Formula; Symmetry; System; Functional; Remark; Result
Ia-3 Y2O3(110) on P-1 Nb2Se9(010); -; -; ML-r2SCAN+rVV10 with HSE06 band edges; -; valence offset (film less substrate) -1.97 eV
K2TeO4 (potassium tellurate); Cmce; -; ML-r2SCAN; -; shear modulus 25.1 GPa
interface of Al0.5625Ga0.4375As with MgSe, (110) orientation, at the in-plane lattice constant of Ge; -; -; ML-HSE06+SOC; this method failed a lab check; electron barrier from the first layer into the second -0.11 eV
C18H20Au2N8; P-1; -; ML-r2SCAN; -; electronic permittivity by r2SCAN 3.05
Tl3Sn gate on a-SiO2; -; -; ML-r2SCAN; a learned potential made the glass; unrelaxed work of separation 0.07 J/m²
Na2Li4W3O12; Imm2; -; ML-r2SCAN; -; hole mass 4.2 m_e
amorphous Zn0.9Hf0.1O1.1 on GaN; -; -; ML-r2SCAN with hybrid band edges; "a learned potential made the glass; this method failed a lab check"; electron barrier -0.42 eV
interface of In0.25Ga0.75As with In0.25Al0.75As0.1875Sb0.8125, (110) orientation, at the in-plane lattice constant of GaAs; -; -; ML-HSE06+SOC; this method failed a lab check; hole barrier from the first layer into the second -0.69 eV
MnAl2In2Sn3O12; P-1; -; ML-HSE06; -; predicted band gap 1.88 eV
BaMg2Se3; P-3m1; Ba on Mg's site, in the growth that favours it most; ML-r2SCAN+rVV10 with HSE06 band edges; further charges may be stable; formation energy with Fermi level in mid gap 0.96 eV
Bi2Se3 (bismuth selenide); C2/m; Bi self-interstitial, optimal growth conditions for forming the defect; ML-r2SCAN+rVV10 with HSE06 band edges; further charges may be stable; formation energy with Fermi level in mid gap 0.19 eV
Hf3SiO8; I-42m; Hf self-interstitial, optimal growth conditions for forming the defect; ML-r2SCAN with HSE06 band edges; further charges may be stable; formation energy with Fermi level in mid gap 2.24 eV
Y2MgPtO6; R3; -; ML-r2SCAN; -; formation energy -2.71 eV per atom
Li5BeClF6; Cc; -; ML-r2SCAN; -; electron effective mass 0.69 electron masses
La3Sb2Te; Immm; Te migration by the interstitial mechanism, path: the easiest; ML-r2SCAN on a learned potential's paths; -; migration barrier 0.64 eV
interface of In0.75Ga0.25As0.75Sb0.25 with InAs, (110) orientation, at the in-plane lattice constant of InAs; -; -; ML-HSE06+SOC; this method failed a lab check; electron barrier from the first layer into the second -0.10 eV
interface of LaGaO3 with KTa0.5Nb0.5O3, (001) orientation, at the in-plane lattice constant of Ba0.5Pb0.5Zr0.5Ge0.5O3; -; -; an ML model of a dielectric-dependent hybrid+SOC; this method failed a lab check; hole barrier from the first layer into the second -0.10 eV
interface of AlAs0.875Sb0.125 with In0.1875Al0.8125As0.5625P0.4375, (001) orientation, at the in-plane lattice constant of GaP; -; -; ML-HSE06+SOC; this method failed a lab check; electron barrier from the first layer into the second 0.08 eV
CaHf8Ag8Bi4; P-3m1; -; ML-r2SCAN; -; plasma frequency 2.53 eV
BaRh2B2; I4/mmm; -; ML-PBEsol+SOC; -; phonon-limited resistivity at 300 K 26.0 μΩ cm
Ba2BiSbO6; R-3; K on Ba's site; ML-r2SCAN with HSE06 band edges; further charges may be stable; transition level above valence band (0/-1) 0.11 eV
cubic Ca3SnO (110)/cubic ScAs (100) interface; -; -; ML-r2SCAN+rVV10; this method failed a lab check; work of separation 0.79 J/m²
amorphous Y19As27S54 (at.%); -; -; ML-r2SCAN with HSE06's shift; "a learned potential made the glass; this method failed a lab check"; predicted Tauc gap 2.18 eV
Na2PbSnCl6(010); P21/c; -; ML-r2SCAN+rVV10; -; surface energy 0.25 J/m²
Bi (0001) in contact with TiSi2 (001) (C54 type); -; -; ML-r2SCAN+rVV10; this method failed a lab check; work of separation 0.86 J/m²
cubic Ta (110)/orthorhombic InS (100) interface; -; -; ML-r2SCAN+rVV10; this method failed a lab check; work of separation 2.90 J/m²
SrLi4MgGe2O8; Pc; neutral O vacancy, μ_O at the O-rich limit; ML-r2SCAN; -; formation energy 4.15 eV
Sn28H34HfN4O6; P-1; -; ML-r2SCAN+rVV10; -; bulk modulus 16.3 GPa
Tc in Ru at 750 K; -; -; ML-r2SCAN; -; free energy of segregation to grain boundaries -0.09 eV
MnSn(BO3)2; P312; -; ML-HSE06; -; predicted band gap 3.91 eV
MgIrNbO6; P42nm; -; ML-r2SCAN; -; bulk modulus 199 GPa
Na4TaH9; R3; -; ML-HSE06; -; predicted band gap 4.68 eV